{"compound": "Sb (0001) coating on LaScO₃ (010)", "method": "ML-r2SCAN+rVV10", "remark": "this method failed a lab check", "equilibrium contact angle [°]": 4}